ML-r²SCAN+rVV10 predicts that KCdBr2F (P4/mmm, #123) has an electron effective mass along c of 0.3 mₑ.
ML-DFT (r2SCAN) predicts that AgMoF6 (silver molybdenum fluoride) (Pccn, #56) has a maximum sphere-projected spin moment of 0.4 Bohr magnetons.